YZn3 on AlGaN2(000-1) by ML-r2SCAN with HSE06 band edges (remark: this method failed a lab check) → n-type Schottky barrier height 1.96 eV
SnP3/diamond(100) by ML-r2SCAN with HSE06 band edges (remark: this method failed a lab check) → n-type Schottky barrier height 3.93 eV
ScPt/SiGe(110) by ML-r2SCAN with HSE06 band edges (remark: this method failed a lab check) → n-type Schottky barrier height 0.57 eV
Pt3In on diamond(110) by ML-r2SCAN with HSE06 band edges (remark: this method failed a lab check) → n-type Schottky barrier height 4.10 eV
IrTe2 on Si(001), with segregated Sb by ML-r2SCAN with HSE06 band edges (remark: this method failed a lab check) → n-type Schottky barrier height 0.45 eV
Mo3Os on GaN(000-1) by ML-r2SCAN with HSE06 band edges (remark: this method failed a lab check) → n-type Schottky barrier height 1.03 eV
ZrNi/Si(111) by ML-r2SCAN with HSE06 band edges (remark: this method failed a lab check) → n-type Schottky barrier height 0.35 eV
ScIr/Si(100), with interfacial Li by ML-r2SCAN with HSE06 band edges (remark: this method failed a lab check) → n-type Schottky barrier height 0.25 eV
CoGa/β-Ga2O3(100) by ML-r2SCAN with HSE06 band edges (remark: this method failed a lab check) → n-type Schottky barrier height 0.39 eV
FeCo2Si on Si(001) by ML-r2SCAN with HSE06 band edges (remark: this method failed a lab check) → n-type Schottky barrier height 0.53 eV
MoNi4/ZnO(000-1) by ML-r2SCAN with HSE06 band edges (remark: this method failed a lab check) → n-type Schottky barrier height 0.04 eV
CuAl2 on SiGe(110) by ML-r2SCAN with HSE06 band edges (remark: this method failed a lab check) → n-type Schottky barrier height 0.77 eV
BaSi6 on Si(001), with segregated B by ML-r2SCAN with HSE06 band edges (remark: this method failed a lab check) → n-type Schottky barrier height 0.76 eV
ScNiSi/4H-SiC(0001) by ML-r2SCAN with HSE06 band edges (remark: this method failed a lab check) → n-type Schottky barrier height 1.29 eV
Pd2Ga/BP(110) by ML-r2SCAN with HSE06 band edges (remark: this method failed a lab check) → n-type Schottky barrier height 1.32 eV
Sc5Si3/Si(111), with interfacial Te by ML-r2SCAN with HSE06 band edges (remark: this method failed a lab check) → n-type Schottky barrier height 0.20 eV
ScPd/Si(110) by ML-r2SCAN with HSE06 band edges (remark: this method failed a lab check) → n-type Schottky barrier height 0.35 eV
Nb6C5/β-Ga2O3(001) by ML-r2SCAN with HSE06 band edges (remark: this method failed a lab check) → n-type Schottky barrier height 0.14 eV
VP/O-terminated diamond(100) by ML-r2SCAN with HSE06 band edges (remark: this method failed a lab check) → n-type Schottky barrier height 3.19 eV
TiZn3/GaN(10-10) by ML-r2SCAN with HSE06 band edges (remark: this method failed a lab check) → n-type Schottky barrier height 0.60 eV
MgY/AlGaN2(0001) by ML-r2SCAN with HSE06 band edges (remark: this method failed a lab check) → n-type Schottky barrier height 0.94 eV
Hf2Ga/H-terminated diamond(100) by ML-r2SCAN with HSE06 band edges (remark: this method failed a lab check) → n-type Schottky barrier height 4.89 eV
Be on 4H-SiC(000-1) by ML-r2SCAN with HSE06 band edges (remark: this method failed a lab check) → n-type Schottky barrier height 2.05 eV
AuIn2/6H-SiC(0001) by ML-r2SCAN with HSE06 band edges (remark: this method failed a lab check) → n-type Schottky barrier height 1.12 eV